crystal  symmetry  system  theory  remark  result
Fe<sub>2</sub>In<sub>4</sub>Si<sub>4</sub>GeSe<sub>18</sub>  P-1, triclinic  -  ML-r2SCAN+rVV10  -  formation energy -0.48 eV per atom
bilayer Td-CrTe2  -  -  ML-r2SCAN+rVV10  this method failed a lab check  work of separation 0.509 J/m²
Ru<sub>7</sub>Mo<sub>6</sub>  R-3m, rhombohedral  (10-14) face  ML-r²SCAN  -  surface energy 2.91 J/m²
Rb<sub>2</sub>Se<sub>2</sub>  P-62m, hexagonal  (10-10) face, from the bulk band edges  ML-r2SCAN+rVV10  -  ionization potential 3.61 eV
amorphous Ge<sub>28</sub>In<sub>28</sub>Se<sub>44</sub>  -  -  ML-r²SCAN  a learned potential made the glass  static dielectric constant 25.4
amorphous 52.4Lu<sub>2</sub>O<sub>3</sub>–19.4HfO<sub>2</sub>–19.4ZrO<sub>2</sub>–8.9Na<sub>2</sub>O (mol%)  -  -  ML-r2SCAN with HSE06's shift  a learned potential made the glass; this method failed a lab check  estimated Tauc gap 5.18 eV
crystalline CrNb on top of a-Al<sub>2</sub>O<sub>3</sub>  -  -  ML-r²SCAN  a learned potential made the glass  unrelaxed work of separation 3.16 J/m²
Ni<sub>8</sub>ZnAl<sub>3</sub>Ti<sub>4</sub>  P4/mmm, tetragonal  -  ML-r²SCAN  -  shear modulus 61 GPa
In<sub>2</sub>PdSb<sub>3</sub>  Amm2, orthorhombic  -  ML-r2SCAN+rVV10  -  formation energy -0.20 eV per atom
Si<sub>2</sub>B<sub>2</sub>O<sub>7</sub>  Pmn2<sub>1</sub>, orthorhombic  -  ML-r²SCAN  -  static dielectric constant 4.99
Ga<sub>6</sub>YLu  P6<sub>3</sub>/mmc, hexagonal  -  ML-r²SCAN  -  bulk modulus 78 GPa
Cr<sub>8</sub>Cu<sub>4</sub>Li<sub>3</sub>KTe<sub>16</sub>  I-4, tetragonal  (130) face  ML-r²SCAN  -  surface energy 0.35 J/m²
crystalline Ti3TaC4 on amorphous Al2O3  -  -  ML-r²SCAN  a learned potential made the glass  unrelaxed work of separation 1.11 J/m²
InCuNi<sub>6</sub>N<sub>2</sub>  Fm-3m, cubic  -  ML-HSE06  -  estimated band gap 0.00 eV
amorphous Ge<sub>36</sub>Sb<sub>10</sub>Te<sub>54</sub>  -  -  ML-r2SCAN+rVV10  a learned potential made the glass  formation energy 0.05 eV/atom
C<sub>8</sub>H<sub>10</sub>N<sub>6</sub>O<sub>5</sub>  P2<sub>1</sub>, monoclinic  -  ML-r2SCAN+rVV10  -  hole mass 9.6 m_e